Rough figures, taken from calculations and perturbed at random

{"compound": "monoclinic HfZrO4", "space_group": "Pc", "system": "V_Zr, an ordered alloy", "method": "approximate HSE06", "remark": "v_Zr can rearrange into a lower defect", "trap depth Ec − Et (-4/-2) [eV]": 3.73}